Estimates, from a fitted model

Columns: ML-estimated band-gap energy [eV]; ML-estimated atomic volume [Å^3]
Nd2 Se7 Zr2: 0.9 24.6
K6Ta3.21Nb0.79S22: 2.0 25.3
As3 Br3 Ca10 O13: 4.6 16.74
Cs3 P1: 1.1 43.2
Ru0.8Ta0.2S1.96: 0.79 16.38
CsTm2Cu2.4Na0.6Se5: 1.6 24.1
SrAg2SnS4: 1.6 23.6
Zn0.01Mg0.99MoO4: 4.9 13.54
ZnCl1.2Br0.8: 5.6 27.3
H1 Rb1 S1: 4.4 25.3
Ca2FeO6Sb: 2.3 11.63
LiZn0.12Mg0.88P: 2.2 17.92
Gd1 Sc1 Se3: 1.2 24.2
NaK0.8Ag1.2Sb: 0.8 28.8
Cs2 I6 Se1: 1.3 42.6
Cu1.62Rb0.18S: 1.2 16.89
Zn0.25Cu0.75O: 1.6 10.70
Mg1 Nb2 S6: 1.3 20.0
Cl11 Cs1 Zn5 [C2/m, monoclinic]: 5.9 26.9
O1 S1 Ti1: 1.2 14.86
KEr2Te4Cu [Cmcm]: 1.2 30.3
Mg0.15Cd0.85Se: 2.1 27.6
O13 P2 Te5: 3.8 14.13
As2 Ba1 K2 S6: 2.6 28.1